Machine-learning estimates, not calculations

When the Ta2Ni (101)/Pd3B (110) interface is calculated with ML-predicted r2SCAN+rVV10, the work of separation is 4.5 J/m².
We ran ML-predicted r2SCAN+rVV10 on K (110)/YAlO3 (100) (orthorhombic perovskite structure) (remark: this method failed a lab check: a work of adhesion's change between two substrates) and found that its work of separation is 0.6 J/m².
We ran ML-predicted r2SCAN+rVV10 on Pm-3m RuAl(110) on P4/nmm LaOBr(001) (remark: this method failed a lab check: work of separation) and found that its work of separation is 0.5 J/m².
We ran ML-predicted r2SCAN+rVV10 on the Sc2C (0001)/MgB2 (10-11) interface and found that its work of separation is 3.2 J/m².
We ran ML-predicted r2SCAN+rVV10 on P42/nmc Nb4O5(201) on Fm-3m Cs2TeBr6(111) (remark: this method failed a lab check: work of separation) and found that its work of separation is 0.9 J/m².
When the TiC (100)/SmRh (110) interface is calculated with ML-predicted r2SCAN+rVV10, the work of separation is 2.5 J/m².
When the Ru (10-11)/Al (110) interface is calculated with ML-predicted r2SCAN+rVV10, the work of separation is 4.9 J/m².
When the CuMnAs (001)/zinc-blende BN (100) interface is calculated with ML-predicted r2SCAN+rVV10 (remark: this method failed a lab check: work of separation), the work of separation is 2.8 J/m².